Estimates for ideal, clean interfaces

Compound, Functional, Remark, W_sep [J m⁻²]
cubic ruthenium aluminide (110)/tetragonal CoPt(001), surrogate r2SCAN+rVV10, -, 4.21
C2/m Sr2Ru3O10(10-1) on P4/mmm FePt(100), surrogate r2SCAN+rVV10, -, 3.74
Pd(111) on C-ended Ti3AlC(111) (antiperovskite structure), surrogate r2SCAN+rVV10, "this method has passed no lab check, and failed one on pairs that react", 4.45
rhombohedral bismuth(01-12)/rhombohedral RbLuS2(0001), surrogate r2SCAN+rVV10, this method failed a lab check: work of separation, 0.24
tetragonal germanium dioxide (100)/tetragonal strontium hydride chloride (001), surrogate r2SCAN+rVV10, -, 0.29
C15 ScNi2(100)/fcc palladium(100), surrogate r2SCAN+rVV10, -, 4.74
Pt(111) on TaSi2(10−11) (C40 structure), surrogate r2SCAN+rVV10, "this method has passed no lab check, and failed one on pairs that react", 4.39
tetragonal Ti3Ge(101)/α2-Ti3Al(0001), surrogate r2SCAN+rVV10, -, 3.79
fcc copper(100)/C15 MgCu2(111), surrogate r2SCAN+rVV10, -, 3.24
orthorhombic Pt2Ge3(100)/cubic rubidium hexachloroplumbate (111), surrogate r2SCAN+rVV10, this method failed a lab check: work of separation, 1.68
cubic ZrRu(111)/hexagonal Hf5Si3(0001), surrogate r2SCAN+rVV10, -, 5.41
cubic HfRu(100)/hexagonal technetium(0001), surrogate r2SCAN+rVV10, -, 4.73
C15 MgCu2(100)/Ruddlesden-Popper Ba2ZrS4(001), surrogate r2SCAN+rVV10, this method failed a lab check: work of separation, 1.39
lanthanum(001)/zinc aluminate (001) (spinel structure) stack, surrogate r2SCAN+rVV10, this method failed a lab check: a work of adhesion's change between two substrates, 1.68
bcc tantalum(100)/tetragonal cadmium tin phosphide (110), surrogate r2SCAN+rVV10, this method failed a lab check: work of separation, 3.52
orthorhombic sodium tetrafluoroaluminate (010)/rhombohedral zinc hexafluorostannate (01-12), surrogate r2SCAN+rVV10, -, 0.36
body-centered tetragonal indium(101)/orthorhombic Bi2TeO5(100), surrogate r2SCAN+rVV10, this method failed a lab check: work of separation, 0.51
I4/mcm Hf2Ge(112) on Fd-3m LaPt2(111), surrogate r2SCAN+rVV10, -, 3.68
zircon-type terbium vanadate (110)/orthorhombic zinc silicon nitride (100), surrogate r2SCAN+rVV10, -, 1.34
bcc tungsten(110)/rhombohedral RbPrSe2(10-14), surrogate r2SCAN+rVV10, this method failed a lab check: work of separation, 1.39
hexagonal AuSn(0001)/cubic gallium antimonide (111)B, surrogate r2SCAN+rVV10, this method failed a lab check: work of separation, 1.77
α-AlAsO4(01-12)/tetragonal Sr4As2O(001), surrogate r2SCAN+rVV10, -, 1.56
palmierite-type strontium orthovanadate (0001)/rhombohedral sodium bismuthate (0001), surrogate r2SCAN+rVV10, -, 1.34
tetragonal InGaSb2(100) [zincblende (110)]/tetragonal copper aluminum disulfide (110), surrogate r2SCAN+rVV10, -, 0.33